Source of all values: a machine-learned model estimating the named method's output, not calculations or measurements. Some random noise has been added.

Modelling a single Pt interstitial at the boundary between Si(001) and a film of CuAl2 (remark: an idealized interface) with ML-r2SCAN, one finds that the dopant segregation energy (best interface site relative to the semiconductor interior, negative if the interface is preferred) is -3.5 eV.
ML-HSE06 | a single Cu interstitial and Ag substituting for Si in adjacent positions in the Si lattice | neutral-pair binding energy (positive when the pair is more stable than its separate neutral parts) | 1.3 eV
Entry for B-type pentoxide-type Nb2O5(111) coated with Sn(100), with Cr at 1 monolayer coverage at the boundary (remark: not checked against measurements): ML-r2SCAN work of separation after relaxation = 1.1 J/m2.
As for monolayer MoSe2 with a single H atom replacing Se sitting right next to an added Mo atom on top of the layer, the association energy (energy released on pairing, with all species neutral) with ML-HSE06 comes out at 1.87 eV.
We consider Fe(110) deposited over a sheet density of 5.8e14 F atoms per cm² on Zr-ended aluminium diboride-type ZrB2(0001) (remark: not checked against measurements), for which the ML-r2SCAN work of separation (relaxed, with the impurity staying on whichever surface gives the lower energy) is 1.6 J/m².
In this work, the pair binding energy (neutral charge states, negative if unbound) for silicon with a vacancy sitting right next to W at a site normally held by Si at the ML-HSE06 level is about 2.8 eV.
The film-substrate work of separation (including relaxation, with the impurity remaining on the surface where it is more stable) obtained with ML-r2SCAN for Zr-ended ZrB2(0001) (aluminium diboride structure) coated with Sr(001), with a sheet density of 4.8e14 B atoms per cm² at the boundary (remark: not checked against measurements) is about 2.0 J/m2.
This section concerns the first-neighbour pair formed by Se substituting for O and the Ta-on-Ce substitution in fluorite CeO2, whose defect-pair binding energy (all species neutral, positive for attraction) in ML-HSE06 is 0.85 eV.
In ML-HSE06, the pair binding strength (energy by which the neutral pair lies below its separate neutral constituents) associated with substitutional La on the Si site in the first coordination shell of a substitutional Au atom in silicon is about 1.5 eV.
ML-HSE06 predicts the pair binding energy (energy of the isolated neutral defects minus that of the neutral pair) for the 1NN complex of F on the O sublattice with a vacant Sc site in bixbyite Sc2O3 to be 5.0 eV.
Modelling the Au(111)-on-RuO2(100) (rutile structure) interface carrying H impurities at 9.3e14 cm⁻² (remark: this method has passed no lab check, and failed one on pairs that react) with ML-r2SCAN+rVV10, one finds that the work of separation is 0.46 J/m2.
Applied to the first-neighbour pair formed by the Nb_i defect and P substituting for O in HfO2 (Pca21) (remark: all defects neutral), ML-HSE06 gives the defect-pair binding energy as 4.4 eV.
For the first-neighbour pair formed by Re occupying one Si site and one Al atom in place of a host Ge atom in SiGe (F-43m), ML-HSE06 gives the pair binding energy (energy of the isolated neutral defects minus that of the neutral pair) as 0.1 eV.
ML-r2SCAN | Au(111) deposited over 9.2 H atoms per square nanometre on WO3(001) (monoclinic tungsten trioxide structure) (remark: not checked against measurements) | interfacial work of separation (both surfaces relaxed, impurity retained by the one that binds it more strongly) | about 0.3 J/m²
For a system consisting of the Bi-on-B substitution in the first coordination shell of the N monovacancy in BN (P63/mmc), the ML-HSE06 neutral complex binding energy is 5.3 eV.
